Machine-learning estimates, not calculations

At the ML-estimated r²SCAN+rVV10 level, the BaF2(110)/KBiS2(10-14) interface shows an interface separation energy of 0.6 J/m^2. According to ML-estimated r²SCAN+rVV10, the TiB2(10-11)/MnSb(10-10) interface has an interface separation energy of 2.2 J/m^2.